Compound & Theory & Interface energy [J/m²] \\
\hline
BaGe6 deposited on AlN (0001) & ML-r2SCAN & 1.5 \\
Nb3Sn deposited on AlN (0001) & ML-r2SCAN & 2.2 \\